Task: estimate the ML model of a learned potential result for amorphous GaSeS (atomic ratio Ga:Se:S = 5:69:26).
Answer: ρ 3.61 g/cm^3

Q: What does ML-DFT (r2SCAN) give for a (11-20) slab of La3Pt8Al in R3m, No. 160?
A: The surface energy σ is 1.31 J/m^2.